# room-temperature ML-estimated band-gap energy for NaPO2
value = '6.62 eV'
# room-temperature ML-estimated band-gap energy for Ba<sub>2</sub>TmInS<sub>5</sub> (barium thulium indium sulfide)
value = '2.80 eV'
# room-temperature ML-estimated band-gap energy for Y0.98Eu0.02PO4
value = '8.37 eV'
# room-temperature ML-estimated band-gap energy for Ba<sub>0.52</sub>CdZnSn<sub>1.48</sub>Cu<sub>4</sub>S<sub>8</sub>
value = '1.72 eV'